Learned estimates of DFT results for materials that may not exist (not first-principles results)

crystal	symmetry	functional	result
Ta₇Nb₁₄In₃NiW₁₄	I4/mmm, No. 139	ML-r2SCAN+rVV10	Poisson's coefficient ν 0.341
HfAl₅	I4/mmm, No. 139	ML-r2SCAN	lowest bare plasma energy over all polarisations 4.43 eV
CaPo2O2(GaO3)2	R-3m	ML-HSE06	estimated direct band gap 4.28 eV
ZnV₄N₃	P6₃/mmc, No. 194	ML-r2SCAN	ρλ 23.2 ×10⁻¹⁶ Ω m²